Estimates, from a fitted model

# ML-estimated band gap [electron volts]; ML-estimated average volume per atom [Å³]; ML-estimated electronic permittivity; ML-estimated melting point [K]
Sr2Ni0.86Mg0.14WO6: 3.2 12.18 4.31 2188
LaSmSc2O8 [I-4m2]: 4.6 12.88 4.18 2085
MnSe1.4S0.6: 1.5 20.8 9.5 1120
Al1.98Sc0.02MoO5: 2.0 9.69 4.24 1887
CdSe0.94S0.06: 1.7 27.8 6.1 1470
O9 Sc4 Sr3: 5.4 13.66 3.92 2290
As2 La1 S7 Tl2: 2.0 25.8 6.5 877
O6 Rb1 W2 Y1: 0.8 12.99 5.6 1839
Ir2O7: 1.0 12.10 11.2 845
As4 Ba3 In2 S16: 2.5 26.2 5.1 1038
O6 P1 Re1 Sr2: 1.6 13.55 3.74 1671
InGeSbSe: 0.58 27.9 11.8 882
Cs3 K1 Nb2 S11: 2.2 29.5 4.42 943
As4 Ba1 Ge2 O14: 4.5 13.42 3.17 1307
Ba3La3(Zn3O7)2: 3.9 14.39 4.12 1757
Cs2.7Rb0.3NaSi3Se8: 2.8 32.4 4.06 869
CdS0.03Se0.97: 1.7 27.9 6.1 1482
Zn0.92Cd0.08Fe1.79Se3 [No. 62]: 0.9 22.1 8.1 1260
Ge2 Na2 Te6 Zn1: 1.1 31.1 8.1 749
H1 K1 Se1: 3.7 25.5 3.08 572
Cs0.03Rb0.97EuCl3: 3.0 33.2 2.53 1011
PbTe0.55Se0.35S0.08O0.02: 0.33 30.7 24.7 1140
K0.94Na0.06SmTe2: 2.1 36.0 6.2 1514
Er1 K1 O6 Ti2: 3.3 11.81 4.92 1886